Approximate values from a learned model (not calculations).

[ML-r2SCAN meta-GGA] monoclinic LiAlInCuNiS5(010) slab (#9): ionization energy = 5.30 eV
[an ML model of a dielectric-dependent hybrid+SOC] NaNb0.25Sb0.75O3/lead titanate interface, strained to YGa0.75Lu0.25O3 (001) (remark: this method failed a lab check): CBO (PbTiO3 relative to NaNb0.25Sb0.75O3) = -0.05 eV
[ML-r2SCAN+rVV10] monoclinic B13H14CdCl2As2 (#13): formation enthalpy = -0.19 eV/atom
[ML-DD-RSH-CAM] fischesserite (Ag3AuSe2), selenium-site arsenic (remark: further charges may be stable): (+1/0) level relative to the valence band maximum = 0.07 eV
[ML-r2SCAN with HSE06 band edges] monoclinic Cd2Hf3O8 (#12), hafnium on the cadmium site, at the allowed chemical potentials that minimize its formation energy (remark: further charges may be stable): defect formation enthalpy with the Fermi energy at midgap = -0.99 eV
[ML-HSE06 hybrid DFT] TeO2 (Fdd2), Sb on Te's site (remark: further charges may be stable): (+1/0) level relative to the valence band maximum = 1.15 eV
[ML-r2SCAN meta-GGA] Ca (Im-3m), dilute Pt solute: solution enthalpy referenced to the pure solute element = -1.45 eV
[ML-HSE06 hybrid DFT] BaSrTiF6 (P21): estimated band gap = 2.75 eV